Estimates, from a fitted model

# ML-estimated band gap energy [eV]; ML-estimated bulk modulus [GPa]; ML-estimated linear coefficient of thermal expansion [10⁻⁶ K⁻¹]
Cs2I3S2Sb is 2.0, 10.8, 35
SrH2Cl2O is 7.1, 34.0, 25
SbTeCo is 0.26, 99, 11
NaZnAgS2 is 2.4, 44.7, 20
Cu2CaSnSe4 is 1.5, 44.9, 11
C4H7O8As is 4.7, 13.7, 29
In1.7Ga0.3Se3 is 1.9, 34.4, 10
In0.57Ga0.43P is 1.9, 76, 5.4